## Pt2 Sc5 in C2/c, monoclinic
ML-r2SCAN results
estimated bandgap energy: 0.00 eV

## Al2 Mo2 Pd1 Pt1 Tb2 in Cmcm, orthorhombic
ML-r2SCAN results
remark: 4f levels left out
estimated bandgap energy: 0.00 eV

## Hg1 Te3 Y4 in R-3m, rhombohedral
ML-r2SCAN results
estimated bandgap energy: 0.00 eV

## PdIr5Zn4 in P4/mmm
ML-r2SCAN results
estimated bandgap energy: 0.00 eV